# Approximate values from a learned model for real and hypothetical materials (not first-principles results)

- BaNiP2O7 (P-1, triclinic), T/K = 300: ML-r2SCAN+U isotopically pure κ_ph 2.06 W/mK
- a-Bi0.78B0.22Ox: ML-r2SCAN+rVV10 (remark: a learned potential made the glass) density (d) 7.76 g/cc